SnCdTl$_{2}$S$_{4}$(103) (space group I-42m); ML-RPBE; DFT-RPBE adsorption energy E$_{ads}$ of H: 0.70 eV
AgTl$_{2}$I$_{5}$ (space group I4mm); ML-HSE06; estimated band gap: 1.16 eV
a-La$_{0.63}$Y$_{0.37}$O$_{0.98}$N$_{0.35}$; ML-r²SCAN (remark: a learned potential made the glass); static k value: 25.3
Y3BO3N2 (space group Pnma), (001) surface, from the bulk band edges; ML-r²SCAN; valence band maximum below the vacuum level: 4.74 eV
MgCoRh2 (space group P4/mmm); ML-r²SCAN; shear modulus: 79 GPa
Mo$_{7}$CrSe$_{8}$O$_{8}$ (space group P3m1); ML-r²SCAN; ε$_{∞}$ (r2SCAN): 11.6
Pd$_{2}$RhAg$_{2}$ (space group P4/mmm); ML-r²SCAN; enthalpy of formation: 0.03 eV per atom
fluorite-type PrH$_{2}$(110) on top of orthorhombic RbO(001); ML-r²SCAN+rVV10 with HSE06 band edges (remark: this method failed a lab check; 4f levels left out); electron injection barrier: 1.87 eV
ordered RbCuSe$_{0.5}$S$_{0.5}$ (space group Amm2), Cu hopping between interstitial positions, ion charge: 1, path: the easiest; ML-HSE06 on a learned potential's paths; migration energy: 0.24 eV
bilayer AgTe; ML-r²SCAN+rVV10 (remark: this method failed a lab check); energy per unit area required to separate the layers: 0.366 J m-2
amorphous Ta91La9 oxide; ML-r²SCAN+rVV10 (remark: a learned potential made the glass); density (d): 7.45 g/cm³
GaSb/In0.1875Al0.8125As0.375Sb0.625 on AlAs(001); ML-HSE06 with spin–orbit coupling (remark: this method failed a lab check); valence-band edge of the first layer above that of the second layer: 0.66 eV
a-Al$_{0.45}$Sr$_{0.27}$Hf$_{0.19}$Zr$_{0.09}$O$_{0.75}$N$_{0.5}$; ML-r²SCAN (remark: a learned potential made the glass); static k value: 13.8
a-Hf$_{0.48}$Al$_{0.41}$Ba$_{0.11}$O$_{1.47}$N$_{0.15}$; ML-r²SCAN+rVV10 (remark: a learned potential made the glass); density (d): 6.74 g/cm³
Fe$_{69}$W$_{16}$P$_{15}$ amorphous alloy; ML-r²SCAN (remark: a learned potential made the glass); E$_{form}$: 0.06 eV per atom
rhombohedral RbTbSe$_{2}$(0001) on top of corundum-type Mg$_{4}$Nb$_{2}$O$_{9}$(0001); ML-r²SCAN+rVV10 with HSE06 band edges (remark: 4f levels left out); valence-band edge of the film above that of the substrate: 2.87 eV
UNiRbSe$_{3}$ (space group Cmcm); ML-r²SCAN+rVV10; shear modulus: 20.2 GPa
GdMn₂CrGe₂O₁₁ (space group Cmme, orthorhombic); ML-r²SCAN+U; direction-averaged coefficient of linear thermal expansion (CLTE) at room temperature: 5.2 ppm/K
C6H4SBr2 (space group P21/c); ML-r²SCAN+rVV10; m$_{e}$*: 3.8 mₑ
TiPdGe on InP(001); ML-r²SCAN; energy per unit interface area: 0.46 J m-2
a-Al$_{2}$O$_{3}$–CaLa interface; ML-r²SCAN (remark: a learned potential made the glass; this method failed a lab check); effective work function: 3.31 eV
Mo(111)/1L-antimonene junction; ML-r²SCAN+rVV10; work of adhesion W$_{adh}$ for rigid separation: 4.08 J m-2
Zr$_{3}$La$_{2}$O$_{9}$ (space group I-4m2); ML-HSE06 (remark: without LO-TO splitting); highest-frequency Γ mode without LO–TO splitting: 739 cm-1
ZrYNaS$_{4}$ (space group P2/m); ML-HSE06; electronic dielectric constant: 5.37
ZnO(0001̄) covered by ErH₂; ML-r²SCAN; energy per unit interface area: -5.36 J m-2
a-Al$_{2}$O$_{3}$-Ta$_{2}$O$_{5}$-La$_{2}$O$_{3}$ (molar ratio 42:31:27); an ML model of a learned potential; mass per unit volume: 5.86 g/cm³
cubic ZnS(100) on top of tetragonal ZnSiAs$_{2}$(110); ML-r²SCAN+rVV10 with HSE06 band edges; valence-band edge of the film above that of the substrate: -1.34 eV
a-MgO-Ga$_{2}$O$_{3}$-SiO$_{2}$ (molar ratio 74.7:14.9:10.3); ML-r²SCAN (remark: a learned potential made the glass); static k value: 10.0
CaBaGeO$_{4}$ (space group P2$_{1}$2$_{1}$2$_{1}$); ML-r²SCAN (remark: without LO-TO splitting); highest-frequency Γ mode without LO–TO splitting: 793 cm-1
BiIn3Te4 (space group Immm); ML-r²SCAN+rVV10; enthalpy of formation: -0.30 eV per atom
Mg$_{2}$GaPtSr (space group I4mm); ML-r²SCAN; shear modulus: 24.8 GPa
TlEr$_{3}$N(100) (space group Pm-3m); an ML model of the study of adsorption in HSE06 (starting from r²SCAN's structures); HSE06 ΔE$_{ads}$(H): -1.01 eV